formula & space group & method & remark & result \\
\hline
Zn₂Lu₂RbB₃Br₂O₉ & R32 & ML-HSE06 & - & predicted bandgap energy 5.11 eV \\
film of V₂Ga₅ on AlGaSb₂(110) & - & ML-r²SCAN with HSE06 band edges & this method failed a lab check & Schottky barrier height for electrons 0.48 eV \\